Surrogate-model predictions

film of cubic lead(111) on cubic magnesium oxide (100) | ML-predicted r2SCAN+rVV10 (remark: this method failed a lab check: work of separation) | W_sep: 0.44 J m⁻²
Cu3Au(111) on Al-ended AlB2(0001) (aluminium diboride structure) | ML-predicted r2SCAN+rVV10 (remark: this method has passed no lab check, and failed one on pairs that react) | W_sep: 3.09 J m⁻²